Estimated by a model fitted to DFT

At the ML-HSE06 level, a Co atom at an interstitial site beside Au on the Si site in silicon shows a binding energy (attraction positive) for Au_Si(0) + Co_i(+1) → Au_Si–Co_i(+1) of 0.65 eV. According to ML-HSE06, La on Al's site next to interstitial Fe in wurtzite AlN has a defect-pair binding energy for La_Al(0) + Fe_i(+1) → La_Al–Fe_i(+1) of 0.3 eV. According to ML-estimated HSE06, carbon on the arsenic site next to titanium at a gallium site in zinc-blende GaAs [F-43m] has a reaction energy gain for C_As(-1) + Ti_Ga(0) → C_As–Ti_Ga(-1) of 0.07 eV. At the ML-estimated HSE06 level, a complex of a single In atom replacing Hf and F substituting for O at nearest-neighbour separation in hafnon, HfSiO4 shows a binding energy evaluated at mid-gap of 0.73 eV.